Rough figures, taken from calculations and perturbed at random

Calculations on C substituting for O paired with a S atom occupying an O site in m-HfO2 with approximate HSE06 (remark: C_O–S_O(+6) may not be converged; the host may rearrange around C_O(+6); C_O(+6) may not be converged; a level of C_O–S_O may be missing) yield a binding energy (positive if they attract) (C_O(+6) + S_O(0) → C_O–S_O(+6)) of 1.51 eV.